Sr3LaB24 (Cmmm)
functional: ML-r²SCAN
interband ε2 at 1.5 eV: 0.417

Rb₉Pb₆I₅Br₁₀Cl₆ (P-1)
functional: ML-r2SCAN+rVV10
theoretical density: 4.37 g/cc

dirubidium sulfide (Rb₂S) (Fm-3m)
functional: ML-HSE06
optical birefringence: 0.000

Sc₆SbP₄ (Cmcm)
functional: ML-r²SCAN
theoretical density: 3.83 g/cc

RbCu₃HfSe₄ (P-43m)
functional: ML-HSE06
bandgap calculated with spin–orbit coupling (SOC): 2.54 eV

KAgGa₂Cl₈ (P2₁)
functional: ML-r2SCAN+SOC
VB spin-splitting coefficient α: 0.0781 eV Å

HfCu₃Al₈ (P3m1)
functional: ML-r²SCAN
ε2 at 633 nm: 32.9

MgZr₂Ni₂ (P2₁/c)
functional: ML-r²SCAN
interband ε2 at 1.25 eV: 31.1

Ag₂ZnO₄ (I4₁/a)
functional: ML-r²SCAN
hole DOS mass mdh: 8.5 m_e

ZrTa₃Nb (Cm)
functional: ML-r²SCAN
reflectivity for light of wavelength 450 nm: 45.7 %

hexagonal AlB₂(0001) on cubic TiN(100)
functional: ML-r2SCAN+rVV10
contact potential difference Φ(AlB₂) − Φ(TiN): 2.95 eV

CaY₃S₄ (Pmmm), Vac(S) (q = 0) defect, S-rich chemical potentials
functional: ML-r2SCAN+rVV10
formation energy before relaxation: 4.82 eV

cubic ZrN(100)/tetragonal ScVO₄(110)
functional: ML-r2SCAN+rVV10 with HSE06 band edges
remark: this method failed a lab check
ΦBp: 3.72 eV

Li₇In₆ (R-3m)
functional: ML-r²SCAN
interband ε2 at 1 eV: 28.0

Ir₂Zn (Cm)
functional: ML-r²SCAN
V/N: 13.9 A^3/atom

Ba₂La₃S₆ (C2/m)
functional: ML-r2SCAN+rVV10
rms electron group velocity at EF: 4.53 ×10⁵ m/s